Neural-network predictions for materials that may not exist (not simulated directly):

ML-r2SCAN predicts that V3InC4 (Cmmm) has a resistivity–mean free path product along the worst axis of 30.6 ×10⁻¹⁶ Ω m².

ML-r2SCAN gives Nb5VAg5 (I4/mmm) a resistivity–mean free path product along the worst axis of 24.2 ×10⁻¹⁶ Ω m².